Ag₂AlBiS₄ (I-42m) | ML-r2SCAN | ionic permittivity 8.4
Sc₂SeTe₂ (P-3m1) | ML-r2SCAN | ionic permittivity 11.2
Ag₂S₂SnTe (Imm2) | ML-r2SCAN and r2SCAN+rVV10 | ionic permittivity 2.79
SrY2F8 (C2/m) | ML-r2SCAN | ionic permittivity 7.6